Approximate values from a learned model for possibly hypothetical materials.

At the ML-r2SCAN+rVV10 with HSE06 band edges level, monolayer InSe on VS2 (remark: this method failed a lab check) shows an electron injection barrier of 1.40 eV.

At the ML-r²SCAN level, Hf₂Be₂C₃ (P-43m, No. 215) shows a G of 185 GPa.

According to ML-r2SCAN+rVV10, P4/nmm LaCuOSe(101) with a P6₃/mmc Ti₂GaN(0001) overlayer (remark: this method failed a lab check) has a work of separation of 2.38 J/m^2.

At the ML-r²SCAN level, NbZn4RuRh18 (P4/mmm) shows a heat of formation of -0.20 eV/atom.